# Output of a DFT surrogate for materials that may not exist

Pt2Sn3 on CdTe(001) | ML-r2SCAN with HSE06 band edges (remark: this method failed a lab check) | n-type Schottky barrier 0.41 eV
Pd4Cu3In (I4/mmm), (110) surface | ML-RPBE | hydrogen adsorption energy calculated with the RPBE functional -0.23 eV
PtTe/hafnium diselenide monolayer contact | ML-r2SCAN+rVV10 | rigid work of separation 0.29 J m⁻²
Mg (Im-3m), dilute Rh solute | ML-r²SCAN | solution energy E_sol (elemental solute reference) -1.06 eV
RbZnPr2P3 (Ama2, no. 40) | ML-r²SCAN | shear modulus 29.2 GPa
Ga3TiO6 (P21/m) | ML-r²SCAN | formation energy per atom -2.36 eV/atom
amorphous 46GeO2·37ZnO·17WO3 | ML-r2SCAN with HSE06's shift (remark: a learned potential made the glass; this method failed a lab check) | estimated Tauc bandgap Eg 4.22 eV
ruthenium(10-10)/germanium selenide monolayer contact | ML-r2SCAN+rVV10 with HSE06 band edges (remark: this method failed a lab check) | n-type Schottky barrier 0.67 eV
Sr3Y2Ni3Bi12Rh (Pmma, no. 51) | ML-r²SCAN | ωp 3.35 eV
SrFeSi2O6 (P63/mcm, no. 193) | ML-r2SCAN+U+rVV10 | estimated E_gap 3.11 eV
LiPaAsN (P4/nmm, no. 129) | ML-GGA-PBEsol | shear modulus 53 GPa
zirconium(0001)/lanthanum aluminate (10−10) | ML-r2SCAN+rVV10 with HSE06 band edges | n-type Schottky barrier 1.21 eV